Crystal  Method  Remark  n-type barrier height [eV]
orthorhombic PtSi(100)/cubic AlP(110) Schottky contact  ML-r2SCAN+rVV10 with HSE06 band edges  this method failed a lab check  0.89
P63/mmc Zn(0001) on C2/m Lu2Si2O7(110)  ML-r2SCAN+rVV10 with HSE06 band edges  this method failed a lab check  2.14
hexagonal close-packed Lu(10-10)/B1 NaH(100) Schottky contact  ML-r2SCAN+rVV10 with HSE06 band edges  this method failed a lab check  1.00
P-31m Ta2N(10-10) on I-42d CaGeN2(001)  ML-r2SCAN+rVV10 with HSE06 band edges  this method failed a lab check  1.88
hcp Er(0001)/rhombohedral MoS2(0001) Schottky contact  ML-r2SCAN+rVV10 with HSE06 band edges  this method failed a lab check; 4f levels left out  0.54
Fd-3m MgCu2(110) on F-43m GaAs(100)  ML-r2SCAN+rVV10 with HSE06 band edges  this method failed a lab check  0.86
orthorhombic ZrPtGe(101)/orthorhombic RuP2(101) Schottky contact  ML-r2SCAN+rVV10 with HSE06 band edges  this method failed a lab check  0.43
trigonal ZrTe2(0001)/hexagonal CdSe(0001)A Schottky contact  ML-r2SCAN+rVV10 with HSE06 band edges  this method failed a lab check  0.83